Machine-learning estimates, not calculations

We ran surrogate HSE06 on interstitial H paired with a single Mn interstitial at nearest-neighbour distance in HfZrO4 (Pc) (an ordered alloy) and found that its pair binding energy (H_i(+1) + Mn_i(+3) → H_i–Mn_i(+4)) is -0.23 eV.
We ran estimated HSE06 on a complex of sulfur substituting for oxygen and interstitial copper in β-Ga2O3 and found that its neutral complex dissociation energy is 0.34 eV.
We ran ML-predicted HSE06 on Al on Ge's site next to Mg on Ge's site in argutite (GeO2) and found that its pair binding energy for a Fermi level at mid-gap is -0.84 eV.
We ran ML-estimated HSE06 on substitutional Ge on the C site immediately neighbouring a single P atom replacing C in 4H-SiC and found that its binding energy (positive if they attract) (Fermi level at mid-gap) is -0.13 eV.
We ran estimated HSE06 on In on La's site next to Se on O's site in A-type La2O3 and found that its binding energy (positive if they attract) (In_La(0) + Se_O(+6) → In_La–Se_O(+6)) is 1.18 eV.
We ran estimated HSE06 on a nearest-neighbor pair of S in place of one O atom and Ga in place of one Zr atom in monoclinic ZrO2 and found that its binding energy of the pair in charge state +3 is 2.91 eV.
When a complex of Fe replacing a Hf atom and Sn on the Hf site in ferroelectric orthorhombic HfO2 is calculated with ML-predicted HSE06, the binding energy (positive if they attract) (Fe_Hf(0) + Sn_Hf(0) → Fe_Hf–Sn_Hf(0)) is 0.09 eV.
When the nearest-neighbour pair of one Se atom in place of a host Te atom and Na on the Zn sublattice in zinc-blende ZnTe is calculated with ML-predicted HSE06, the binding energy (Fermi level at the conduction band's bottom) is 0.37 eV.
When the F_i-Ni_i pair in silicon is calculated with ML-predicted HSE06, the Fermi-level-dependent binding energy at the conduction band's bottom is 0.36 eV.
When the Hf-on-Ga substitution paired with Fe at a site normally held by Ga at nearest-neighbour distance in wurtzite GaN is calculated with ML-predicted HSE06, the E_B (neutral) is 1.14 eV.
When a complex of As at an O site and La in place of one Hf atom in HfSiO4 (I41/amd) is calculated with estimated HSE06, the binding energy when E_F lies at the conduction band's bottom is -0.37 eV.
When one Al atom in place of a host Zr atom in the first coordination shell of the Lu_Si substitutional defect in zircon, ZrSiO4 is calculated with estimated HSE06, the binding energy (positive if they attract) (Al_Zr(-1) + Lu_Si(0) → Al_Zr–Lu_Si(-1)) is 1.08 eV.
We ran surrogate HSE06 on an extra, interstitial oxygen atom beside interstitial iron in crystalline InGaZnO4, with Ga and Zn ordered in rows and found that its binding energy for all-neutral constituents is 1.38 eV.
When the Mg_B-V_B pair in h-BN (P63/mmc) is calculated with ML-predicted HSE06, the binding energy associated with Mg_B(0) + v_B(-1) → Mg_B–v_B(-1) is 3.23 eV.
We ran surrogate HSE06 on the Cl_O-Ge_Zn pair in wurtzite ZnO and found that its association energy for Cl_O(+1) + Ge_Zn(0) → Cl_O–Ge_Zn(+1) is 0.05 eV.
We ran ML-predicted HSE06 on the F_As-V_B complex in zinc-blende BAs and found that its E_B (neutral) is 3.31 eV.